ML estimates for real and hypothetical materials

[ML-r²SCAN+rVV10] C4H12PtN10S4 (P-1): hole effective mass m_p* = 6.1 m₀
[ML-r²SCAN+U] CuFeV4O12 (C2): hole effective mass m_p* = 19.1 m₀
[ML-r²SCAN+rVV10] C12H14ClN4O7Re (P-1): hole effective mass m_p* = 15.9 m₀
[ML-DFT (r2SCAN)] Mg3HfO5 (Pmn21): hole effective mass m_p* = 2.09 m₀
[ML-DFT (r2SCAN)] HfSiON2 (Cm): hole effective mass m_p* = 1.43 m₀
[ML-DFT (r2SCAN)] Zr3Sn3Te4S8 (P1): hole effective mass m_p* = 0.76 m₀
[ML-DFT (r2SCAN)] Pb2PdF6 (P1): hole effective mass m_p* = 5.7 m₀
[ML-r²SCAN+U] Cs2V2GeF13 (C2): hole effective mass m_p* = 40 m₀